Machine-learning estimates, not calculations

Formula & Method & Remark & Result \\
\hline
P-4m2 AlInAs2(112) [zincblende (110)] on Pm-3m KMgH3(110) & ML-estimated r²SCAN+rVV10 & - & interface separation energy 1.07 J/m2 \\
Cu2ZnGeS4(110) with a fcc Co(111) overlayer & ML-estimated r²SCAN+rVV10 & this method failed a lab check: work of separation & interface separation energy 1.34 J/m2 \\
Zn(0001) with a W5Si3(110) overlayer & ML-estimated r²SCAN+rVV10 & - & interface separation energy 2.84 J/m2 \\
LaNi2(111) with a SrPd5(11-21) overlayer & ML-estimated r²SCAN+rVV10 & - & interface separation energy 3.33 J/m2 \\
Pt2Si(112) with an Ag(100) overlayer & ML-estimated r²SCAN+rVV10 & - & interface separation energy 2.38 J/m2 \\
CuAu(101)–CaWO4(001) (scheelite type) interface & ML-estimated r²SCAN+rVV10 & this method failed a lab check: a work of adhesion's change between two substrates & work of interfacial separation per unit area 0.43 J/m2 \\
P6/mmm CoSn(10-10) on Im-3m Na(111) & ML-estimated r²SCAN+rVV10 & - & interface separation energy 1.26 J/m2 \\
YSb(100) with a Ti2AlC(0001) overlayer & ML-estimated r²SCAN+rVV10 & - & interface separation energy 2.5 J/m2 \\
Cmcm CaAg(001) on Fm-3m Al(100) & ML-estimated r²SCAN+rVV10 & - & interface separation energy 1.85 J/m2 \\
WP2(010) with a NbTe4(100) overlayer & ML-estimated r²SCAN+rVV10 & - & interface separation energy 0.4 J/m2 \\
Ga2Se3(010) with a Cu2HgGeS4(110) overlayer & ML-estimated r²SCAN+rVV10 & - & interface separation energy 0.86 J/m2 \\
Sr2Ta2O7(010) with a Ge(100) overlayer & ML-estimated r²SCAN+rVV10 & - & interface separation energy 0.5 J/m2 \\
AgAlS2(101) with a BaSnO3(110) overlayer & ML-estimated r²SCAN+rVV10 & - & interface separation energy 1.04 J/m2 \\
R-3m LiPb(11-20) on I4/mmm Ba2SnO4(001) & ML-estimated r²SCAN+rVV10 & this method failed a lab check: work of separation & interface separation energy 0.75 J/m2 \\
P42/mnm GeO2(101) on F-43m BN(111)B & ML-estimated r²SCAN+rVV10 & - & interface separation energy 1.99 J/m2 \\
NaCl(100) with a CdF2(110) overlayer & ML-estimated r²SCAN+rVV10 & - & interface separation energy 0.42 J/m2 \\
Bi2TeO5(100) with a Pd3Sn(100) overlayer & ML-estimated r²SCAN+rVV10 & this method failed a lab check: work of separation & interface separation energy 1.12 J/m2 \\
rhombohedral Ga2O3(01-12) with a LuRh2(110) overlayer & ML-estimated r²SCAN+rVV10 & this method failed a lab check: work of separation & interface separation energy 2.57 J/m2 \\
CsHgF3(100) with an Ir(110) overlayer & ML-estimated r²SCAN+rVV10 & this method failed a lab check: work of separation & interface separation energy 2.41 J/m2 \\
ScAl3N4(010) [wurtzite (11-20)] with a GdScO3(110) overlayer & ML-estimated r²SCAN+rVV10 & - & interface separation energy 2.48 J/m2 \\
MgI2(0001) with a Fe3Si(111) overlayer & ML-estimated r²SCAN+rVV10 & this method failed a lab check: work of separation & interface separation energy 0.31 J/m2 \\
I4/m Nb5Se4(110) on Cmmm Ta5B6(010) & ML-estimated r²SCAN+rVV10 & - & interface separation energy 2.26 J/m2 \\
SrZrN2(10-14) with a GaGeTe(0001) overlayer & ML-estimated r²SCAN+rVV10 & - & interface separation energy 0.52 J/m2 \\
GaO2H(100) with a KCl(100) overlayer & ML-estimated r²SCAN+rVV10 & - & interface separation energy 0.41 J/m2 \\
RbSmO2(0001) with a MnSb(10-11) overlayer & ML-estimated r²SCAN+rVV10 & this method failed a lab check: work of separation & interface separation energy 0.54 J/m2 \\
Fm-3m LaTe(100) on P21/m ZrTe3(001) & ML-estimated r²SCAN+rVV10 & - & interface separation energy 1.21 J/m2 \\
α-W(110) with a SrPd5(11-21) overlayer & ML-estimated r²SCAN+rVV10 & - & interface separation energy 4.02 J/m2 \\
YSi(010) with a Mo(111) overlayer & ML-estimated r²SCAN+rVV10 & - & interface separation energy 3.24 J/m2 \\
MgWO4(010) with a Sr3SnO(110) overlayer & ML-estimated r²SCAN+rVV10 & this method failed a lab check: work of separation & interface separation energy 0.76 J/m2 \\
Cu2ZnGeS4(110) with an Y6WO12(10-11) overlayer & ML-estimated r²SCAN+rVV10 & - & interface separation energy 1.18 J/m2 \\
NaMgF3(101) with a RuS2(100) overlayer & ML-estimated r²SCAN+rVV10 & - & interface separation energy 0.61 J/m2 \\
TiSi(210) with a BaAg2(011) overlayer & ML-estimated r²SCAN+rVV10 & - & interface separation energy 1.4 J/m2 \\